Estimated by a model fitted to DFT

HfIr$_{3}$(100) (Pm$\bar{3}$m)/Ge(110) (Fd$\bar{3}$m) interface
functional: ML-estimated r²SCAN+rVV10
remark: this method failed a lab check: work of separation
ideal work of separation (W$_{sep}$): 4.41 J/m^2

LaCuOS(001) (P4/nmm)/CuAlO$_{2}$(01$\bar{1}$2) (R$\bar{3}$m) interface
functional: ML-estimated r²SCAN+rVV10
ideal work of separation (W$_{sep}$): 0.85 J/m^2

V$_{2}$AlC(0001) (P6$_{3}$/mmc)/YbIn(111) (Pm$\bar{3}$m) interface
functional: ML-estimated r²SCAN+rVV10
ideal work of separation (W$_{sep}$): 3.06 J/m^2

Rh(001)/La-terminated X1 oxyorthosilicate-type La$_{2}$SiO$_{5}$(010) interface
functional: ML-estimated r²SCAN+rVV10
remark: this method failed a lab check: a work of adhesion's change between two substrates
separation work: 1.29 J/m^2

P6/mmm YCo5(10-10) on Pbca HfO2(010)
functional: ML-estimated r²SCAN+rVV10
remark: this method failed a lab check: work of separation
ideal work of separation (W$_{sep}$): 1.76 J/m^2

Yb(100) (Fm$\bar{3}$m)/Ba$_{2}$HfS$_{4}$(001) (I4/mmm) interface
functional: ML-estimated r²SCAN+rVV10
remark: this method failed a lab check: work of separation
ideal work of separation (W$_{sep}$): 0.79 J/m^2

In(001) (I4/mmm)/CuAu$_{3}$(110) (Pm$\bar{3}$m) interface
functional: ML-estimated r²SCAN+rVV10
ideal work of separation (W$_{sep}$): 2.34 J/m^2

Cr$_{3}$Si(110) (Pm$\bar{3}$n)/Rb$_{2}$S$_{5}$(001) (P2$_{1}$2$_{1}$2$_{1}$) interface
functional: ML-estimated r²SCAN+rVV10
remark: this method failed a lab check: work of separation
ideal work of separation (W$_{sep}$): 3.58 J/m^2

R-3c IrF3(0001) on P63/mmc MoS2(0001)
functional: ML-estimated r²SCAN+rVV10
ideal work of separation (W$_{sep}$): 0.65 J/m^2

Fe$_{3}$O$_{4}$(100) (Fd$\bar{3}$m)/ZrTe(10$\bar{1}$0) (P$\bar{6}$m2) interface
functional: ML-estimated r²SCAN+rVV10
ideal work of separation (W$_{sep}$): 0.76 J/m^2

BaTiO$_{3}$(100) (Amm2)/Na$_{4}$OI$_{2}$(001) (I4/mmm) interface
functional: ML-estimated r²SCAN+rVV10
ideal work of separation (W$_{sep}$): 0.37 J/m^2

Pt(001)/rock salt-type TaC(110) interface
functional: ML-estimated r²SCAN+rVV10
remark: this method has passed no lab check, and failed one on pairs that react
separation work: 4.96 J/m^2

Fm-3m YH2(111) on Pn-3m SiC2N4(111)
functional: ML-estimated r²SCAN+rVV10
remark: this method failed a lab check: work of separation
ideal work of separation (W$_{sep}$): 1.2 J/m^2

Sn(100)/rock salt-type NaCl(110) interface
functional: ML-estimated r²SCAN+rVV10
remark: this method failed a lab check: a work of adhesion's change between two substrates
separation work: 0.3 J/m^2

Cu$_{6}$Sn$_{5}$(001) (C2/c)/Y$_{3}$Ge$_{5}$(011) (Fdd2) interface
functional: ML-estimated r²SCAN+rVV10
ideal work of separation (W$_{sep}$): 1.64 J/m^2

Ti$_{2}$GaN(0001) (P6$_{3}$/mmc)/ZrB$_{2}$(10$\bar{1}$1) (P6/mmm) interface
functional: ML-estimated r²SCAN+rVV10
ideal work of separation (W$_{sep}$): 4.17 J/m^2

CeO$_{2}$(111) (Fm$\bar{3}$m)/CaMoO$_{4}$(112) (I4$_{1}$/a) interface
functional: ML-estimated r²SCAN+rVV10
ideal work of separation (W$_{sep}$): 1.37 J/m^2

LaZn(110) (Pm$\bar{3}$m)/Cu$_{2}$SiS$_{3}$(010) (Cc) interface
functional: ML-estimated r²SCAN+rVV10
remark: this method failed a lab check: work of separation
ideal work of separation (W$_{sep}$): 2 J/m^2

WS$_{2}$(0001) (P6$_{3}$/mmc)/KSmS$_{2}$(0001) (R$\bar{3}$m) interface
functional: ML-estimated r²SCAN+rVV10
ideal work of separation (W$_{sep}$): 0.23 J/m^2

PtTe(0001) (R$\bar{3}$m)/SnO$_{2}$(110) (P4$_{2}$/mnm) interface
functional: ML-estimated r²SCAN+rVV10
remark: this method failed a lab check: work of separation
ideal work of separation (W$_{sep}$): 0.49 J/m^2

Ta$_{4}$AlC$_{3}$(0001) (P6$_{3}$/mmc)/BaO$_{2}$(001) (I4/mmm) interface
functional: ML-estimated r²SCAN+rVV10
remark: this method failed a lab check: work of separation
ideal work of separation (W$_{sep}$): 5.35 J/m^2

PaAs$_{2}$(001) (P4/nmm)/Cr$_{5}$B$_{3}$(112) (I4/mcm) interface
functional: ML-estimated r²SCAN+rVV10
ideal work of separation (W$_{sep}$): 3.14 J/m^2

V$_{3}$Sb(111) (Pm$\bar{3}$n)/YGa$_{2}$(0001) (P6/mmm) interface
functional: ML-estimated r²SCAN+rVV10
ideal work of separation (W$_{sep}$): 3.75 J/m^2

Pb(001)/TiO$_{2}$(100) (rutile type) interface
functional: ML-estimated r²SCAN+rVV10
remark: this method failed a lab check: a work of adhesion's change between two substrates
separation work: 0.44 J/m^2